Estimates, from a fitted model

Columns: ML-estimated formation enthalpy [eV/at.]; ML-estimated volume per atom [Å³]; ML-estimated polycrystalline bulk modulus [GPa]
Cs0.08Rb1.92CO3 is -1.96 18.2 30.4
LuI<sub>5</sub>Pb is -1.10 42 13.3
nitrogen trifluoride [P2<sub>1</sub>/c, #14] is -0.58 15.4 4.08
Zn<sub>3</sub>I<sub>2</sub>O<sub>2</sub> is -1.31 23 34.0
Ti<sub>2</sub>WO<sub>6</sub> is -2.83 10.7 226
Hg<sub>3</sub>S is -0.10 24 28.7
Ca<sub>5</sub>Ge<sub>2</sub>P<sub>6</sub> is -0.99 23 58
Ga<sub>1.92</sub>Cu<sub>0.08</sub>O<sub>3</sub> is -2.21 10.6 189
DyAsSe<sub>4</sub> is -0.90 26 39.3
Li<sub>2</sub>Cr<sub>3</sub>O<sub>10</sub> is -1.77 13.0 28.6
ClP<sub>2</sub> is -0.39 25 11.6
RbAgSe [Pnma, #62] is -0.80 29 25.9
Al<sub>4</sub>GeO<sub>8</sub> is -3.11 9.9 191
Cs<sub>6</sub>NaLa<sub>2</sub>Br<sub>13</sub> is -2.17 41 13.7
YbAs<sub>2</sub> is -0.95 21 71
ScTe<sub>3</sub>I<sub>15</sub> is -0.36 43 10.1
Co<sub>3.79</sub>Mo<sub>9.21</sub> is 0.00 14.1 269
rhenium tetrabromide is -0.47 29 13.4
O<sub>6</sub>H<sub>4</sub>Te<sub>4</sub> is -0.81 14.5 27.7
ZrSnTe<sub>3</sub>S<sub>4</sub> is -0.75 26 32.6
Rb<sub>2</sub>NaCeH<sub>6</sub> is -0.48 17.6 22.2
Pt3Se7 is -0.35 20 54
Sr(NiN)2 [I4/mcm] is -0.43 13.8 95
Cs2MgF6 is -2.76 18.5 21.6
Pd51Rh14 is 0.03 14.5 197
Sm<sub>3</sub>Rh<sub>4</sub> is -0.71 19.8 110
K<sub>3</sub>Fe<sub>5</sub>Sn<sub>2</sub>Se<sub>11</sub> is -0.68 27 22.0
K4CdF6 is -2.83 18.0 33.5
BeHg<sub>4</sub> is 0.07 21 43.1
chlorine pentafluoride [C2/c, #15] is -0.71 14.9 8.4
MoPt<sub>3</sub> is -0.22 14.9 270
Pt<sub>0.96</sub>Fe<sub>0.04</sub> is 0.00 15.0 289